About these data: all values are estimated by a machine-learned model of the named method and are neither calculated nor measured. Some random noise has been added.

Going by estimated r2SCAN, the interface segregation energy (referenced to the dopant inside the semiconductor, negative if the best interface site attracts it) for the Bi_Si substitutional defect at the SiGe(100) face beneath a layer of Nb<sub>3</sub>Au (relaxed from COD 1510254) (remark: an idealized interface) should be about -1.3 eV.
Based on estimated r2SCAN, the dopant segregation energy (best interface site relative to the semiconductor interior, negative if the interface is preferred) for interstitial chlorine at the silicon(111) face beneath a layer of V<sub>3</sub>Pd (remark: an idealized interface) is estimated at -3.6 eV.
According to estimated r2SCAN, the bulk-to-interface transfer energy (dopant energy at the best interface site minus that in the semiconductor) for a single ruthenium interstitial at an interface site in the HfZn<sub>2</sub> (relaxed from COD 7221109)/silicon(110) stack (remark: an idealized interface) equals -3.3 eV.
Within the estimated r2SCAN approximation, the bulk-to-interface transfer energy (dopant energy at the best interface site minus that in the semiconductor) for the nickel interstitial at the buried interface of VPt<sub>2</sub>-covered silicon(110) (remark: an idealized interface) takes the value -1.55 eV.
Density functional theory with estimated r2SCAN puts the interface segregation energy (lowest-energy interface site minus semiconductor bulk site) for interstitial ruthenium at the SiGe(110) face beneath a layer of hafnium nitride (remark: an idealized interface) at -2.08 eV.
Note that the estimated r2SCAN segregation energy (final minus initial energy as the dopant leaves the semiconductor interior for the best interface site) for one platinum atom in an interstitial position at the interface of silicon(111) with an overlayer of calcium digermanide (remark: an idealized interface) is -1.4 eV.
Question: For nitrogen on the Si sublattice where strontium (fcc) meets silicon(100) (remark: an idealized interface), what is the solute segregation energy (energy with the dopant at its preferred interface site less that with it in the semiconductor) in estimated r2SCAN? Answer: -2.4 eV.
